Estimates, from a fitted model

# ML-estimated band gap [eV]; ML-estimated modulus of compression [GPa]; ML-estimated highest phonon frequency [meV]; ML-estimated formation enthalpy [eV/atom]; ML-estimated elastic modulus E [GPa]
K2CaMo2O8 | 4.2 34.8 110 -2.41 46
Pr4Te0.05Se2.95O4 (Amm2) | 1.9 82 58 -2.98 90
Gd2Sr3B4O12 | 6.1 112 160 -3.29 120
PdTe0.9W0.1O4 (C2/c) | 1.5 88 99 -0.97 120
CsNb3S2O12 | 3.5 47.2 140 -2.26 80
HfBa2Se2S2 | 1.5 59 42 -2.14 72
PrHS0.95Se0.05O5 | 6.2 74 280 -2.32 80
Al0.3Cd0.9Sb0.1Te0.7 | 1.4 39.0 39 -0.40 42
Nb4CsI11 | 0.56 19.4 30 -0.78 27
Cr0.85HoO3Rh0.15 | 2.5 200 89 -3.10 240
Ga2Li2GeSe6 | 2.6 32.9 47 -0.84 46
ZnPbO3 (R-3) | 2.2 152 72 -1.28 110
CSCl2 (P2_1/c) | 4.0 7.8 170 -0.06 10
ZnNa4P2 | 1.7 26.8 48 -0.50 34
Sr2Zn0.15Mg0.85WO6 | 3.7 141 110 -2.97 190
BiKP2O6 | 3.7 40.0 140 -2.21 57
BaHgGe0.98Sn0.02Se4 | 2.4 29.5 37 -0.94 39
NaCsAs2Se8 | 1.9 15.4 39 -0.45 21
HfS1.92Te0.08 | 1.6 38.4 41 -1.73 63
V0.6C0.4H2O | 2.9 31.8 360 -0.98 51
AuPbP2Se6 | 1.6 31.4 58 -0.22 34
HfS1.72Te0.28 | 1.1 37.9 41 -1.66 60
Sr2CdO2Cl2 | 3.7 62 59 -2.58 75
KSi2As3 | 1.3 28.9 58 -0.36 40
Ga0.9633Ge0.0097Te | 1.6 30.8 34 -0.53 37
Ta2BiKO6 | 2.6 171 96 -2.56 220
Ta2EuCs4S8 | 2.1 22.7 52 -1.61 29
ZrSTe (P-3m1) | 0.67 35.0 40 -1.40 53
ZnPrRbTe3 | 1.7 20.6 23 -1.24 31
Cu1.6Ag0.4GeTeSe2 | 0.71 58 33 -0.24 55
Ba0.92Sr0.08Te (Fm-3m) | 3.2 33.0 14 -2.01 46
Rb2SiB4O9 | 6.9 52 180 -2.75 80